Machine-learning estimates, not calculations

With ML-estimated r2SCAN+rVV10, we obtain for Pm-3m HoRh(111)/P6_3/mcm Ti5Si3(0001) a work of separation of 3.9 J/m².
With ML-estimated r2SCAN+rVV10, we obtain for K(110) deposited on NaCl(001) (rock salt type) (remark: this method failed a lab check: a work of adhesion's change between two substrates) a work of separation of 0.2 J/m².
Calculations on CoAl(110) deposited on Pd2Si(0001) (Fe2P type) with ML-estimated r2SCAN+rVV10 (remark: this method has passed no lab check, and failed one on pairs that react) yield a work of separation of 3.3 J/m².
Calculations on I4/mmm Y2BiO2(103) on C2/m Sc2Si2O7(110) with ML-estimated r2SCAN+rVV10 (remark: this method failed a lab check: work of separation) yield a work of separation of 1.1 J/m².
Calculations on Fm-3m Th(100) on Pnma Ca2GeO4(100) with ML-estimated r2SCAN+rVV10 (remark: this method failed a lab check: work of separation) yield a work of separation of 1 J/m².
With ML-estimated r2SCAN+rVV10, we obtain for P6/mmm BaAg5(11-21)/P2_1/c Bi2O3(010) (remark: this method failed a lab check: work of separation) a work of separation of 0.8 J/m².
Calculations on Fd-3m C(111) on Fm-3m CsF(110) with ML-estimated r2SCAN+rVV10 yield a work of separation of 0.3 J/m².
Calculations on P-6m2 WC(11-20)/P-3m1 Ba5Ta4O15(0001) with ML-estimated r2SCAN+rVV10 (remark: this method failed a lab check: work of separation) yield a work of separation of 1.7 J/m².
Calculations on F-43m BP(110)/Imma Ca3GeO(121) with ML-estimated r2SCAN+rVV10 yield a work of separation of 1.2 J/m².
With ML-estimated r2SCAN+rVV10, we obtain for Fd-3m ZrMo2(100) on I41/a CaWO4(001) (remark: this method failed a lab check: work of separation) a work of separation of 2.2 J/m².
Calculations on Ibam V6Si5(011)/P6_3/mmc Ti2GaN(10-10) with ML-estimated r2SCAN+rVV10 yield a work of separation of 2.2 J/m².
Calculations on Fm-3m Rb2PtCl6(111) on P-3m1 BaMg2P2(0001) with ML-estimated r2SCAN+rVV10 yield a work of separation of 0.5 J/m².
With ML-estimated r2SCAN+rVV10, we obtain for R-3 CaSnO3(01-12)/P-3m1 Hf2N2S(0001) a work of separation of 1.7 J/m².
With ML-estimated r2SCAN+rVV10, we obtain for P3_121 IrGe4(10-11)/Im-3m Mo(100) a work of separation of 4 J/m².
With ML-estimated r2SCAN+rVV10, we obtain for P4_2/mnm TaO2(110)/P6_3/mmc Ta2AlC(0001) a work of separation of 3.1 J/m².
With ML-estimated r2SCAN+rVV10, we obtain for I4/m Nb21S8(110)/Im-3m Ta(110) a work of separation of 4.3 J/m².
Calculations on Pm-3m NbRh3(100)/P6_3/mmc Dy(10-10) with ML-estimated r2SCAN+rVV10 yield a work of separation of 4.2 J/m².
Calculations on Pm-3m LaZn(110)/R-3m RbHoO2(10-14) with ML-estimated r2SCAN+rVV10 (remark: this method failed a lab check: work of separation) yield a work of separation of 1.2 J/m².
Calculations on R-3m Ti8C5(01-15)/P6_3/mmc Mg(10-10) with ML-estimated r2SCAN+rVV10 yield a work of separation of 2.5 J/m².
With ML-estimated r2SCAN+rVV10, we obtain for Pm-3m ScPt(111)/Pm-3m ZrRh3(100) a work of separation of 3.9 J/m².
Calculations on C2/c Ta2O5(100)/Fddd Ag2SO4(001) with ML-estimated r2SCAN+rVV10 yield a work of separation of 1.3 J/m².
With ML-estimated r2SCAN+rVV10, we obtain for I4_1/amd YSi2(103)/P4_2/ncm AuI(001) (remark: this method failed a lab check: work of separation) a work of separation of 0.3 J/m².
With ML-estimated r2SCAN+rVV10, we obtain for Pnnm CrB4(101) on Fm-3m Co2MnGa(100) a work of separation of 4.6 J/m².
With ML-estimated r2SCAN+rVV10, we obtain for Cr(110) deposited on NaF(110) (rock salt type) (remark: this method failed a lab check: a work of adhesion's change between two substrates) a work of separation of 0.8 J/m².
Calculations on Pnnm CuSe2(001) on Pmmn Cu3Ge(001) with ML-estimated r2SCAN+rVV10 yield a work of separation of 1.3 J/m².
With ML-estimated r2SCAN+rVV10, we obtain for P6_3mc ZnO(10-10)/C2/m HgCdO2(100) a work of separation of 0.9 J/m².
With ML-estimated r2SCAN+rVV10, we obtain for I-4 Zr3Te(100)/Fm-3m Au(100) a work of separation of 3.2 J/m².
Calculations on P6/mmm NbAu2(10-10)/Pm-3m YbIn(111) with ML-estimated r2SCAN+rVV10 yield a work of separation of 3.2 J/m².